{"formula": "Cu2GaAlTe4", "sg": "I-4", "xc": "ML-r²SCAN", "static dielectric constant ε_0": 11.8}
{"formula": "Al2TePo2", "sg": "Immm, No. 71", "xc": "ML-r²SCAN", "static dielectric constant ε_0": 11.0}
{"formula": "KCl3O8", "sg": "P-4, No. 81", "xc": "ML-r²SCAN", "static dielectric constant ε_0": 5.68}
{"formula": "LaSbS3", "sg": "R3m, No. 160", "xc": "ML-r²SCAN+rVV10", "static dielectric constant ε_0": 41.9}